Estimates for ideal, clean interfaces

[surrogate r²SCAN+rVV10] Sb (0001) deposited on Ta-terminated tungsten carbide-structured TaN (10−11) (remark: this method has passed no lab check, and failed one on pairs that react): work of separation = 2.56 J/m2
[surrogate r²SCAN+rVV10] Fm-3m HfN (100) on an I4/mmm Ba4As2O (101) substrate (remark: this method failed a lab check: work of separation): work of separation = 0.78 J/m2